Source of all values: a machine-learned model estimating the named method's output, not calculations or measurements. Some random noise has been added.

Note that the ML-predicted HSE binding energy (positive if they attract) (between neutral defects) for a complex of a substitutional Sc dopant and a substitutional F dopant (Sc_{Si}–F_{Si}) in Si-I is 3.8 eV.
According to ML-predicted HSE, the binding energy (positive if they attract) (between neutral defects) for the Pt–Ti complex (PtGe–TiGe) in diamond-cubic Ge equals about 0.9 eV.
We consider a silicon vacancy complexed with an aluminum-on-germanium substitution in zinc blende Si₀.₅Ge₀.₅ (F-43m, No. 216, alloy in an ordered configuration), for which the ML-predicted HSE binding energy Eb (positive if bound) for neutral pair from neutral constituents is 1.21 eV.
In the case of the Ag-Y pair (Ag_i–Y_Ge) in zinc-blende SiGe (an ordered alloy), the binding energy (positive if they attract) (between neutral defects) from ML-predicted HSE is 2.70 eV.
The ML-predicted HSE functional places the binding energy (positive if they attract) (between neutral defects) for Sc on Si's site next to interstitial Hf in zinc-blende SiGe (F-43m, an ordered alloy) at 1.72 eV.
The ML-predicted HSE functional places the binding energy of the complex (neutral pair from neutral constituents, positive if bound) for the Be–Cr complex (BeSi–CrSi) in Si-I at about 0.97 eV.
[ML-predicted HSE] The interstitial trapping energy (energy before capture minus energy after, neutral charge states throughout) for one Pt atom in an interstitial position held at the dopant-decorated vacancy BeV in Si is 4.7 eV.
In this work, the association energy (positive if bound) for neutral defects for the (Zn_{Si}–C_{i}) defect complex in zinc-blende Si0.5Ge0.5 (alloy in an ordered configuration) at the ML-predicted HSE level is 1.1 eV.
Evaluating the association energy for neutral pair from neutral constituents (energy cost of separating the pair) for a Fe–Nb defect pair (Fe(i)–Nb(i)) in diamond-cubic Ge (Fd-3m, cubic) with ML-predicted HSE gives 1.64 eV.
The table lists the ML-predicted HSE binding energy E$_{b}$ (isolated defects minus complex) for neutral pair from neutral constituents for the (B$_\text{Ge}$ + B$_\text{i}$) complex in zincblende Si$_{0.5}$Ge$_{0.5}$ (ordered alloy structure) as 2.17 eV.
Result for the dopant-decorated vacancy In3V in diamond cubic Si (Fd-3m) with interstitial Ni attached, ML-predicted HSE level, attachment energy (one extra neutral interstitial joining a neutral cluster, positive if bound): 1.45 eV.
For reference, the ML-predicted HSE pairing energy for neutral defects (positive if bound) for Ba on Ge's site next to Ba on Si's site in zinc-blende SiGe (F-43m, an ordered alloy) is 2.4 eV.
For substitutional Na adjacent to a vanadium interstitial defect in diamond-cubic germanium (No. 227), ML-predicted HSE gives the pair binding energy (neutral defects, energy released on pairing) as 2.3 eV.
The value we adopt for the ML-predicted HSE incremental binding energy (separate cluster and interstitial minus the combined complex, all neutral) of diamond cubic Si (Fd-3m) containing the Au_i defect attached to a dopant-vacancy complex of composition Bi2V is 3.5 eV.
Note that the ML-predicted HSE binding energy (positive if they attract) (between neutral defects) for the Ba–Re complex (Ba_Si–Re_Si) in silicon is 2.4 eV.
Going by ML-predicted HSE, the binding energy (positive if they attract) (between neutral defects) for Mg on Si's site next to interstitial F in diamond cubic Si (Fd-3m) should be 2.1 eV.
What does ML-predicted HSE give for the interstitial binding energy (relative to the existing neutral cluster and a distant neutral interstitial, positive if bound) of a single Pd interstitial held at a monovacancy with two Te substituted in its first shell in diamond cubic Si (Fd-3m)? about 2.5 eV.
